Machine-learning estimates, not calculations

We ran surrogate r2SCAN+rVV10 on a film of CoAl(110) on OsO2(101) (remark: this method has passed no lab check, and failed one on pairs that react) and found that its work of separation W_sep is 2.94 J/m².
When cubic TaC(100) on top of tetragonal V3B2(110) is calculated with surrogate r2SCAN+rVV10, the work of separation W_sep is 4.79 J/m².
We ran surrogate r2SCAN+rVV10 on Fm-3m Pd(110) on Cmce CoGe2(111) and found that its work of separation W_sep is 3.73 J/m².
We ran surrogate r2SCAN+rVV10 on hexagonal Ti2GaC(0001) on top of cubic AlSb(100) (remark: this method failed a lab check: work of separation) and found that its work of separation W_sep is 2.9 J/m².
When Cmcm Hf3AlN(001) on I41/amd BaCu2O2(100) is calculated with surrogate r2SCAN+rVV10 (remark: this method failed a lab check: work of separation), the work of separation W_sep is 2.2 J/m².
We ran surrogate r2SCAN+rVV10 on a film of W(110) on RuO2(100) (remark: this method has passed no lab check, and failed one on pairs that react) and found that its work of separation W_sep is 4.39 J/m².
When tetragonal Ti2N(110) on top of fcc Cu(111) is calculated with surrogate r2SCAN+rVV10, the work of separation W_sep is 3.45 J/m².
When cubic CoSi2(110) on top of pyrochlore Gd2Ti2O7(110) is calculated with surrogate r2SCAN+rVV10 (remark: this method failed a lab check: work of separation), the work of separation W_sep is 1.08 J/m².